According to ML-r2SCAN meta-GGA, NaCaIO6 in P312, #149 has a Debye temp. (from avg. phonon frequency) of 714 K.
According to ML-r2SCAN+rVV10, TlDySe2 in R-3m, #166 has a Debye temp. (from avg. phonon frequency) of 195 K.
At the ML-r2SCAN meta-GGA level, Ti7Ga2Ge7 in P4/mmm, #123 shows a Debye temp. (from avg. phonon frequency) of 367 K.
According to ML-r2SCAN meta-GGA, KInSe2 in R-3m, #166 has a Debye temp. (from avg. phonon frequency) of 227 K.
At the ML-r2SCAN+rVV10 level, LaYTe3 in P1 shows a Debye temp. (from avg. phonon frequency) of 194 K.
According to ML-r2SCAN meta-GGA, CdCrVS4 in Imma, #74 has a Debye temp. (from avg. phonon frequency) of 428 K.
At the ML-r2SCAN meta-GGA level, TiV2Ir in F-43m, #216 shows a Debye temp. (from avg. phonon frequency) of 400 K.
At the ML-r2SCAN meta-GGA level, Ba3CaSb2O9 in P-1, #2 shows a Debye temp. (from avg. phonon frequency) of 580 K.
At the ML-r2SCAN meta-GGA level, Hf2Pd2InBi in I-42d, #122 shows a Debye temp. (from avg. phonon frequency) of 247 K.
At the ML-r2SCAN+rVV10 level, BaNaLi2Mg2P3 in P-3m1 shows a Debye temp. (from avg. phonon frequency) of 442 K.
At the ML-r2SCAN meta-GGA level, AsTeO4Br in Pnma, #62 shows a Debye temp. (from avg. phonon frequency) of 643 K.
At the ML-r2SCAN+U level, PbMgNiO4 in Imma, #74 shows a Debye temp. (from avg. phonon frequency) of 653 K.
According to ML-r2SCAN+rVV10, Rb2CrBr3 in Pnma has a Debye temp. (from avg. phonon frequency) of 184 K.
At the ML-r2SCAN meta-GGA level, CuTiTeO6 in I4/mmm, #139 shows a Debye temp. (from avg. phonon frequency) of 736 K.
At the ML-r2SCAN meta-GGA level, GdPtGe2 in P4/nmm, #129 shows a Debye temp. (from avg. phonon frequency) of 250 K.
According to ML-r2SCAN meta-GGA, Cu2GeO4 in I41/amd has a Debye temp. (from avg. phonon frequency) of 710 K.
At the ML-r2SCAN meta-GGA level, K3AgP2Au2 in P3_1, #144 shows a Debye temp. (from avg. phonon frequency) of 252 K.
At the ML-r2SCAN+U level, Nb2MoAlO6 in P1 shows a Debye temp. (from avg. phonon frequency) of 742 K.
At the ML-r2SCAN meta-GGA level, NASICON-type CaTi4(PO4)6 shows a Debye temp. (from avg. phonon frequency) of 960 K.
At the ML-r2SCAN meta-GGA level, Y4Pd3Pt in Pm, #6 shows a Debye temp. (from avg. phonon frequency) of 221 K.
At the ML-r2SCAN meta-GGA level, CaSn4 in Cmcm, #63 shows a Debye temp. (from avg. phonon frequency) of 178 K.
At the ML-r2SCAN meta-GGA level, Co2Pt11W3 in P-62m, #189 shows a Debye temp. (from avg. phonon frequency) of 253 K.
At the ML-r2SCAN meta-GGA level, K3AgS2 in Ibam, #72 shows a Debye temp. (from avg. phonon frequency) of 254 K.
According to ML-r2SCAN meta-GGA, CaCrO4 in Cmcm, #63 has a Debye temp. (from avg. phonon frequency) of 770 K.
According to ML-r2SCAN meta-GGA, BaHg in Pm-3m, #221 has a Debye temp. (from avg. phonon frequency) of 125 K.
At the ML-r2SCAN meta-GGA level, K3Al2Si3BiO12 in Pna2_1, #33 shows a Debye temp. (from avg. phonon frequency) of 824 K.
According to ML-r2SCAN+rVV10, Cd2InCu3Se6 in I4_1md, #109 has a Debye temp. (from avg. phonon frequency) of 253 K.
According to ML-r2SCAN+U, Cu3Al2W2O12 in Pn-3, #201 has a Debye temp. (from avg. phonon frequency) of 777 K.
At the ML-r2SCAN+rVV10 level, IrTe6I3 in R-3c shows a Debye temp. (from avg. phonon frequency) of 196 K.
According to ML-r2SCAN+rVV10, CsLaZnTe3 in Cmcm, #63 has a Debye temp. (from avg. phonon frequency) of 177 K.
At the ML-r2SCAN+U level, GaGeMoSe6 in P4_2nm, #102 shows a Debye temp. (from avg. phonon frequency) of 304 K.
At the ML-r2SCAN+rVV10 level, InSi2Sb in Pc shows a Debye temp. (from avg. phonon frequency) of 408 K.